Estimated by a model fitted to DFT

[ML-predicted HSE06] HfZrO4 (Pc), complex of one Re atom in place of a host Zr atom and substitutional Li on the Zr site at nearest-neighbour separation, an ordered alloy (remark: shallow levels aren't counted): -2/-3 level, VBM-referenced = 4.11 eV